ML estimates for real and hypothetical materials (not calculations).

[ML-r2SCAN meta-GGA] tetragonal Cd4 Fr1 P3 in P4/mmm: effective hole mass = 0.67 m0
[ML-r2SCAN meta-GGA] trigonal Pb1 Si23(112̄0) surface in P3m1: specific surface energy = 1.47 J/m^2
[ML-r2SCAN+rVV10 with HSE06 band edges] orthorhombic Si₂N₂O (110) contacted by hexagonal LaZn₅ (112̄1) (remark: this method failed a lab check): Φ_Bn = 3.76 eV
[ML-r2SCAN meta-GGA] amorphous La₀.₅W₀.₂₅Ge₀.₂₅O₂ (remark: a learned potential made the glass): static relative permittivity ε_r = 16.1
[ML-r2SCAN+rVV10] D0a Cu₃Al (001) with a B2 TbZn (110) overlayer (remark: this method failed a lab check): ideal work of separation = 2.78 J/m^2
[ML-r2SCAN meta-GGA] trigonal As2 Nb3 Sb2 Ti1 in P3m1: heat of formation = -0.63 eV/atom
[ML-r2SCAN meta-GGA] monoclinic Ir1 Ni1 O3(100) surface in C2/m: r2SCAN-calculated adsorption energy E_ads for H₂O = -1.03 eV
[ML-r2SCAN meta-GGA] tetragonal La2 O7 Si2 in P4₁2₁2: effective hole mass = 6.6 m0
[ML-r2SCAN meta-GGA] tetragonal Cd2 O1 S1(102) surface in I4̄2d: ionization potential (IP) = 6.07 eV
[ML-r2SCAN+rVV10 with HSE06 band edges] monolayer α-In2Se3 (tetrahedral In down) on PdBi2 (remark: this method failed a lab check): Φ_Bn = 0.13 eV
[ML-r2SCAN meta-GGA] AlCr2GaSiSn in Pnma: bulk modulus B_0 = 85 GPa
[ML-DD-RSH-CAM] sinoite (Si₂ON₂), phosphorus substitutional on silicon (remark: further charges may be stable): transition level ε(0/-) measured from the VBM = 6.31 eV
[ML-r2SCAN+rVV10] wurtzite-derived Mg₂PN₃ (100) with a tetragonal InBi (001) overlayer (remark: this method failed a lab check): ideal work of separation = 0.43 J/m^2
[ML-r2SCAN meta-GGA] monoclinic As2 Ba2 Ga3 Lu1 Mg2 O7 in Cc: static dielectric constant = 14.8
[ML-r2SCAN meta-GGA] amorphous Zr₀.₅₂N₀.₃₈W₀.₁ (remark: a learned potential made the glass): formation energy = -1.10 eV/atom
[ML-r2SCAN meta-GGA] orthorhombic Ga2 In1 Se1 Te2 in Pnnm: static dielectric constant = 11.7